Properties predicted by machine learning for known or invented materials (not first-principles results):

Ga₁₅VCs₂ [#6] by ML-PBEsol + SOC => ρ(300 K) 99 micro-ohm cm
Ga₃IrSr [#107] by ML-DFT (r2SCAN) => ρ(300 K) 27.9 micro-ohm cm
Sr3Zn2NiAu9 [Pmma] by ML-PBEsol + SOC => ρ(300 K) 27.6 micro-ohm cm
CuZr [P213] by ML-PBEsol + SOC => ρ(300 K) 93 micro-ohm cm
Ir₁₀Fe₅Sc₃ [#127] by ML-DFT (PBEsol) => ρ(300 K) 70 micro-ohm cm
bismuth phosphide (BiP) [#225] by ML-DFT (r2SCAN) => ρ(300 K) 40.9 micro-ohm cm
Sc5Cr3FeIr15 [Immm] by ML-PBEsol + SOC => ρ(300 K) 68 micro-ohm cm
C15 Laves phase Rh₂Ba by ML-DFT (r2SCAN) => ρ(300 K) 92 micro-ohm cm
Tc3P [P-6m2] by ML-DFT (r2SCAN) => ρ(300 K) 26.5 micro-ohm cm
V₁₂TiGe₆C₃ [#10] by ML-DFT (PBEsol) => ρ(300 K) 75 micro-ohm cm
AlPtTb [#189] by ML-DFT (r2SCAN) => ρ(300 K) 39.2 micro-ohm cm
RhV₈ [#148] by ML-DFT (PBEsol) => ρ(300 K) 20.6 micro-ohm cm
Cu₅VScAs₂P [#8] by ML-DFT (PBEsol) => ρ(300 K) 55 micro-ohm cm
EuGe [#123] by ML-DFT (PBEsol) => ρ(300 K) 38.1 micro-ohm cm
Sc2B2C [P4mm] by ML-DFT (r2SCAN) => ρ(300 K) 22.3 micro-ohm cm
MgPt₃ [#146] by ML-DFT (r2SCAN) => ρ(300 K) 36.9 micro-ohm cm
MgCu2Zn6 [Immm] by ML-DFT (r2SCAN) => ρ(300 K) 8.0 micro-ohm cm
V₃Zr₄Hf₃N₆ [#129] by ML-DFT (r2SCAN) => ρ(300 K) 27.6 micro-ohm cm
SmGa3 [P63/mmc] by ML-DFT (r2SCAN) => ρ(300 K) 23.5 micro-ohm cm
Ga₇Ti₄Ge₂ [#189] by ML-DFT (r2SCAN) => ρ(300 K) 64 micro-ohm cm
Pt₄Ru₁₀Ga₂Ba₃ [#71] by ML-DFT (PBEsol) => ρ(300 K) 71 micro-ohm cm
AlCuNi₂ [#51] by ML-DFT (r2SCAN) => ρ(300 K) 7.1 micro-ohm cm
Nb₂CuAsS₂ [#164] by ML-DFT (r2SCAN) => ρ(300 K) 95 micro-ohm cm
Co₃Ga₂InY [#225] by ML-DFT (PBEsol) => ρ(300 K) 44.9 micro-ohm cm
HfTiNb2GaC3 [P4mm] by ML-DFT (r2SCAN) => ρ(300 K) 30.3 micro-ohm cm
Sn2In2N [R-3m] by ML-DFT (r2SCAN) => ρ(300 K) 28.1 micro-ohm cm
PdZr₃O [#63] by ML-DFT (r2SCAN) => ρ(300 K) 76 micro-ohm cm
Ba₂Y₂Si₆AgAu [#82] by ML-DFT (r2SCAN) => ρ(300 K) 72 micro-ohm cm
Pd₂ScSb [#225] by ML-DFT (PBEsol) => ρ(300 K) 56 micro-ohm cm
Ni₆Al₂₀Y₃LaSr₂ [#123] by ML-DFT (r2SCAN) => ρ(300 K) 20.3 micro-ohm cm
Bi₂PtY₆ [#189] by ML-DFT (r2SCAN) => ρ(300 K) 101 micro-ohm cm
Al₂CoHf [#63] by ML-DFT (r2SCAN) => ρ(300 K) 25.8 micro-ohm cm